Estimates for ideal, clean interfaces

Q: What does estimated r2SCAN+rVV10 give for cubic NiMnSb(111) covered by rhombohedral Bi3Se4(0001)?
A: The work of separation per unit area is 1.98 J/m2.

Q: What does estimated r2SCAN+rVV10 give for Fm-3m YB12(111) on Cmcm TlI(010) (remark: this method failed a lab check: work of separation)?
A: The work of separation per unit area is 0.5 J/m2.

Task: estimate the estimated r2SCAN+rVV10 result for Pbcn Mo2C(101) on Pm-3n Mo3Ge(111).
Answer: work of separation per unit area 5.08 J/m2

Task: estimate the estimated r2SCAN+rVV10 result for Cmcm ScSi(010) on Pm-3m TbHg(100).
Answer: work of separation per unit area 2.2 J/m2

Task: estimate the estimated r2SCAN+rVV10 result for hexagonal Hf5Al3N(10-10) covered by orthorhombic PtSi(101).
Answer: work of separation per unit area 3.43 J/m2

Task: estimate the estimated r2SCAN+rVV10 result for rhombohedral HgIn(11-20) covered by tetragonal SrGa4(112).
Answer: work of separation per unit area 1.21 J/m2

Q: What does estimated r2SCAN+rVV10 give for fcc Pt(110) covered by tetragonal FePt(001)?
A: The work of separation per unit area is 5.67 J/m2.

Q: What does estimated r2SCAN+rVV10 give for cubic RbBr(110) covered by Td-WTe2(001) (remark: this method failed a lab check: work of separation)?
A: The work of separation per unit area is 0.21 J/m2.

Q: What does estimated r2SCAN+rVV10 give for cubic FeCo(110) covered by cubic LaSn3(100)?
A: The work of separation per unit area is 2.87 J/m2.

Task: estimate the estimated r2SCAN+rVV10 result for trigonal Sb2Te(0001) covered by antifluorite Rh2P(111).
Answer: work of separation per unit area 1.33 J/m2

Task: estimate the estimated r2SCAN+rVV10 result for cubic ZrN(100) covered by hexagonal Be(0001).
Answer: work of separation per unit area 2.19 J/m2

Task: estimate the estimated r2SCAN+rVV10 result for monoclinic Sb2AsS2(20-1) covered by fcc Pb(100) (remark: this method failed a lab check: work of separation).
Answer: work of separation per unit area 0.5 J/m2

Task: estimate the estimated r2SCAN+rVV10 result for hexagonal Ni3N(0001) covered by rhombohedral MoB2(10-14).
Answer: work of separation per unit area 4.19 J/m2

Q: What does estimated r2SCAN+rVV10 give for orthorhombic Al4CO4(110) covered by orthorhombic BaI2(001)?
A: The work of separation per unit area is 0.64 J/m2.

Task: estimate the estimated r2SCAN+rVV10 result for cubic BaO(100) covered by cubic CsPbCl3(110).
Answer: work of separation per unit area 0.35 J/m2

Task: estimate the estimated r2SCAN+rVV10 result for Pm-3m TiIr3(110) on Fm-3m Co2FeAl(100).
Answer: work of separation per unit area 4.85 J/m2

Task: estimate the estimated r2SCAN+rVV10 result for fluorite CaF2(111) covered by monoclinic YNbO4(22-1).
Answer: work of separation per unit area 1.18 J/m2

Q: What does estimated r2SCAN+rVV10 give for rutile IrO2(101) covered by orthorhombic Pd3S(111)?
A: The work of separation per unit area is 2.13 J/m2.

Task: estimate the estimated r2SCAN+rVV10 result for tetragonal CuGaSe2(110) covered by tetragonal Ti5Se4(100) (remark: this method failed a lab check: work of separation).
Answer: work of separation per unit area 0.4 J/m2

Task: estimate the estimated r2SCAN+rVV10 result for Hf(0001) in contact with LiGaO2(100) (remark: this method failed a lab check: a work of adhesion's change between two substrates).
Answer: interface separation energy 2.71 J/m2

Q: What does estimated r2SCAN+rVV10 give for orthorhombic LaRh(010) covered by orthorhombic NiGe(101)?
A: The work of separation per unit area is 2.55 J/m2.

Q: What does estimated r2SCAN+rVV10 give for tetragonal Sn(101) covered by Heusler Co2MnSn(100)?
A: The work of separation per unit area is 3 J/m2.

Task: estimate the estimated r2SCAN+rVV10 result for rhombohedral YOF(0001) covered by orthorhombic YF3(101).
Answer: work of separation per unit area 0.82 J/m2

Task: estimate the estimated r2SCAN+rVV10 result for Bi(0001) in contact with SnO2(110) (remark: this method failed a lab check: a work of adhesion's change between two substrates).
Answer: interface separation energy 0.7 J/m2

Q: What does estimated r2SCAN+rVV10 give for cubic RhSi(110) covered by fcc Au(110)?
A: The work of separation per unit area is 2.48 J/m2.

Task: estimate the estimated r2SCAN+rVV10 result for TiAl(101) on Si3N4(0001) (β-silicon nitride structure) (remark: this method failed its lab check).
Answer: interface separation energy 2.93 J/m2

Task: estimate the estimated r2SCAN+rVV10 result for tetragonal AlGaAs2(112) [zincblende (110)] covered by cubic Cu3NbSe4(110).
Answer: work of separation per unit area 0.86 J/m2

Q: What does estimated r2SCAN+rVV10 give for Pm-3n V3Si(110) on I-43d Cu15Si4(110)?
A: The work of separation per unit area is 4.69 J/m2.

Task: estimate the estimated r2SCAN+rVV10 result for orthorhombic Cr3C2(001) covered by orthorhombic ZrSi(001).
Answer: work of separation per unit area 3.71 J/m2

Task: estimate the estimated r2SCAN+rVV10 result for cubic LaMg(100) covered by orthorhombic Ru5Si3(100).
Answer: work of separation per unit area 3.74 J/m2

Q: What does estimated r2SCAN+rVV10 give for Fm-3m CaO(100) on Pa-3 MgTe2(100)?
A: The work of separation per unit area is 0.39 J/m2.

Task: estimate the estimated r2SCAN+rVV10 result for Cu(001) in contact with KCl(001) (remark: this method failed a lab check: a work of adhesion's change between two substrates).
Answer: interface separation energy 0.4 J/m2